Neural-network predictions for possibly hypothetical materials (not calculations):

## hexagonal Co(0001)/VCr$_{2}$(001) [C2/m] interface
ML-r2SCAN+rVV10 results
remark: this method failed a lab check
separation work: 4.83 J/m2

## MgCu$_{2}$(110)/Mo$_{2}$C(010) interface
ML-r2SCAN+rVV10 results
remark: this method failed a lab check
separation work: 3.58 J/m2

## NiSi(001)/orthorhombic Bi$_{2}$O$_{3}$(100) interface
ML-r2SCAN+rVV10 results
remark: this method failed a lab check
separation work: 1.54 J/m2

## PbI$_{2}$(0001) [4H polytype]/Na$_{2}$Se(111) interface
ML-r2SCAN+rVV10 results
remark: this method failed a lab check
separation work: 0.18 J/m2

## ZnTe(110)/Y$_{2}$Ti$_{2}$O$_{7}$(100) interface
ML-r2SCAN+rVV10 results
remark: this method failed a lab check
separation work: 0.49 J/m2

## RbN$_{3}$(101)/AlN(10$\bar{1}$0) interface
ML-r2SCAN+rVV10 results
remark: this method failed a lab check
separation work: 0.93 J/m2

## TiAl(001)/SiGe$_{2}$As$_{4}$(110) [Pn$\bar{3}$m] interface
ML-r2SCAN+rVV10 results
remark: this method failed a lab check
separation work: 3.44 J/m2

## TaP(101)/SiC(110) [F$\bar{4}$3m] interface
ML-r2SCAN+rVV10 results
remark: this method failed a lab check
separation work: 3.10 J/m2